Please note that all values here are machine-learned estimates of the indicated method's results, not actual calculations or measurements. Some random noise has been added.

Going by ML-DFT-r2SCAN, the interface segregation energy for an interstitial gold atom at the boundary between Ge(110) and a film of W2B (relaxed from COD 1511333) (remark: an idealized interface) should be -2.76 eV.
The ML-DFT-r2SCAN number for the dopant segregation energy of substitutional zinc on the Si site at the interface that Si(100) forms with Au (fcc) (remark: an idealized interface) is -1.1 eV.
Q: What is the ML-DFT-r2SCAN relaxed separation work (lower of the values for leaving the impurity on the film or on the substrate) for Bi(0001) in contact with V-terminated aluminium diboride-structured VB2(0001) across an interface containing 2.4e14 atoms/cm² of chromium (remark: not checked against measurements)? A: 2.4 J m⁻².
The ML-DFT-HSE06 number for the E_bind (energy cost of separating the pair) for neutral defects of interstitial C next to interstitial Ru in diamond cubic Si (Fd-3m) is 1.28 eV.
